# Output of a DFT surrogate for real and hypothetical materials

Calculations on RhO2 on ZnTe(110) with ML-r2SCAN with HSE06 band edges (remark: this method failed a lab check) yield an electron barrier of 1.8 eV.

Calculations on Ag3Au5S4 in R-3m with ML-r2SCAN, quasi-harmonic to first order yield a mean linear thermal expansion at 300 K by r2SCAN of 13 10⁻⁶/K.